{"compound": "triclinic LaBe2B3O8", "space_group": "P1, No. 1", "method": "ML-r2SCAN+rVV10", "shear sound velocity [km/s]": 4.67}
{"compound": "trigonal AlZn6Ga8C4Se", "space_group": "P3m1, No. 156", "method": "ML-r2SCAN", "shear sound velocity [km/s]": 3.08}
{"compound": "Zn3RhIr2Ge3", "space_group": "P-62m", "method": "ML-r2SCAN", "shear sound velocity [km/s]": 2.24}
{"compound": "monoclinic La6Co2C", "space_group": "C2/m, No. 12", "method": "ML-r2SCAN", "shear sound velocity [km/s]": 1.193}
{"compound": "tetragonal Y2AgAs4Al3", "space_group": "P-4m2, No. 115", "method": "ML-r2SCAN", "shear sound velocity [km/s]": 2.21}
{"compound": "tetragonal As3Mo2Pd", "space_group": "P4/mmm, No. 123", "method": "ML-r2SCAN", "shear sound velocity [km/s]": 2.68}
{"compound": "rhombohedral Sr2CaV2O8", "space_group": "R-3m, No. 166", "method": "ML-r2SCAN", "shear sound velocity [km/s]": 2.96}
{"compound": "tetragonal La4Pb2Si", "space_group": "I4/m, No. 87", "method": "ML-r2SCAN", "shear sound velocity [km/s]": 1.87}